Output of a DFT surrogate for real and hypothetical materials (not calculations):

ML-HSE06 run on GdY₇MgCuO₁₄ (space group R3) finished: clamped-ion dielectric permittivity ε(∞) = 3.74
ML-r²SCAN run on Magnéli phase Ti₈O₁₅ finished: estimated E_g = 0.08 eV